# Approximate values from a learned model for possibly hypothetical materials

ML-r2SCAN meta-GGA run on stannite SnCdAg2S4 finished: orientation-averaged linear expansion coefficient α(300 K) = 4.6 ppm/K